# Predictions of a model fitted to DFT (not calculations)

## monoclinic ordered Al$_{0.75}$In$_{0.125}$Ga$_{0.125}$N (C2/c, #15)
ML-r2SCAN results
ΔE$_f$: -1.24 eV/atom

## amorphous Hf–Zr–Y–O–N (26.9 at.% Hf, 6.6 at.% Zr, 5.5 at.% Y, 32.3 at.% O and 28.7 at.% N)
ML-r2SCAN+rVV10 results
remark: a learned potential made the glass
density: 8.57 g/cm3

## Bi2SbS (R-3m), (0001) surface
ML-r2SCAN+rVV10 results
vacuum work function: 4.50 eV

## bilayer AsNiS2
ML-r2SCAN+rVV10 results
remark: this method failed a lab check
ideal work of separation: 0.422 J m-2

## triclinic HfZrSc$_7$ (P1, #1)
ML-r2SCAN results
bare plasma frequency ω$_{pl}$: 1.90 eV

## tetragonal ordered BeTe$_{0.8}$Se$_{0.2}$ (I$\bar{4}$m2, #119)
ML-r2SCAN+rVV10 results
remark: without LO-TO splitting
highest optical phonon frequency at Γ: 563 cm^-1

## orthorhombic BaMnTe$_3$ (Pnma, #62)
ML-r2SCAN results
shear modulus G: 14.9 GPa

## triclinic Li$_6$Nb$_2$O$_7$ (P$\bar{1}$, #2)
ML-r2SCAN+U results
predicted bandgap energy: 0.68 eV

## amorphous GeTeSe (atomic ratio Ge:Te:Se = 51:3:46)
ML-r2SCAN results
remark: a learned potential made the glass
low-frequency dielectric constant: 21.4

## amorphous Hf59Si29Zn12 oxide
ML-r2SCAN results
remark: a learned potential made the glass
low-frequency dielectric constant: 12.9

## monoclinic AlB$_{15}$Se$_{16}$ (Cm, #8)
ML-r2SCAN+D4 results
predicted bandgap energy: 2.07 eV

## trigonal La$_8$Al$_3$Ge$_3$Se$_8$ (P31m, #157), neutral V$_{Se}$, μ_Se at the Se-rich limit
ML-r2SCAN results
energy of formation: 4.40 eV